Cmcm HfSi2(010) on P-4m2 AlInP2(100) [zincblende (110)] was studied in ML-r2SCAN+rVV10, where its dipole potential step across the interface equals -0.90 eV.
Within ML-r2SCAN+rVV10, Fe₃Al₂Si₃(001) covered by nickel monoboride (010) is found to have a dipole potential step across the interface of 0.75 eV.
molybdenum trioxide (100) covered by silver hexafluoroantimonate (110) was studied in ML-r2SCAN+rVV10, where its dipole potential step across the interface equals 0.46 eV.
silicon(100) covered by cubic cadmium sulfide (110), coincidence cell 2 was studied in ML-r2SCAN+rVV10, where its dipole potential step across the interface equals -0.09 eV.
Within ML-r2SCAN+rVV10, P4/nmm SrHCl(001) on Pnma SrH2(001), fit 2 is found to have a dipole potential step across the interface of 0.53 eV.
Within ML-r2SCAN+rVV10, SrCuAs(101̄0) covered by zinc silicon arsenide (110) is found to have a dipole potential step across the interface of 0.93 eV.
AlGaN₂(100) [wurtzite (11-20)] covered by ZrIr₃(100) was studied in ML-r2SCAN+rVV10, where its dipole potential step across the interface equals 0.31 eV.
Within ML-r2SCAN+rVV10, R-3m Ca2AsI(10-14) on I-42d CuGaS2(110) is found to have a dipole potential step across the interface of -1.45 eV.
Within ML-r2SCAN+rVV10, indium vanadate (010) covered by magnesium diboride (0001) is found to have a dipole potential step across the interface of -2.06 eV.
Within ML-r2SCAN+rVV10, cubic lanthanum aluminate (100) covered by cubic lead titanate (100), coincidence cell 3 is found to have a dipole potential step across the interface of 0.79 eV.
Within ML-r2SCAN+rVV10, strontium dialuminate (100) covered by platinum(111) is found to have a dipole potential step across the interface of 2.00 eV.
Within ML-r2SCAN+rVV10, aluminum niobate (001) covered by calcium fluoride (111) is found to have a dipole potential step across the interface of -0.77 eV.
zinc silicon nitride (010) covered by YNiSb(110) was studied in ML-r2SCAN+rVV10, where its dipole potential step across the interface equals -1.02 eV.
Within ML-r2SCAN+rVV10, Fm-3m SrF2(110) on Fm-3m BaO(100), fit 2 is found to have a dipole potential step across the interface of 0.16 eV.
Im-3m Na(110) on F-43m SiC(110) was studied in ML-r2SCAN+rVV10, where its dipole potential step across the interface equals -2.24 eV.
Within ML-r2SCAN+rVV10, silica(100) (I4̄2d) covered by zinc tin phosphide (100) is found to have a dipole potential step across the interface of -2.56 eV.
copper indium sulfide (101) covered by cubic germanium telluride (110), coincidence cell 2 was studied in ML-r2SCAN+rVV10, where its dipole potential step across the interface equals -0.50 eV.
Ba₂ZrO₄(001) covered by Ir₂Si(001) was studied in ML-r2SCAN+rVV10, where its dipole potential step across the interface equals 3.77 eV.
Within ML-r2SCAN+rVV10, cubic zinc sulfide (110) covered by barium telluride (100) is found to have a dipole potential step across the interface of -1.33 eV.
Fm-3m KCl(110) on Fm-3m BaF2(110), fit 2 was studied in ML-r2SCAN+rVV10, where its dipole potential step across the interface equals 0.76 eV.
tetragonal germanium dioxide (110) covered by Rb₂P₃(111) was studied in ML-r2SCAN+rVV10, where its dipole potential step across the interface equals -2.88 eV.
Within ML-r2SCAN+rVV10, antimony telluride (0001) covered by iron borate (0001) is found to have a dipole potential step across the interface of 1.27 eV.
Ba₂PdF₆(100) covered by barium zinc oxysulfide (001) was studied in ML-r2SCAN+rVV10, where its dipole potential step across the interface equals -0.06 eV.
indium antimonide (100) covered by silver gallium telluride (110) was studied in ML-r2SCAN+rVV10, where its dipole potential step across the interface equals 0.27 eV.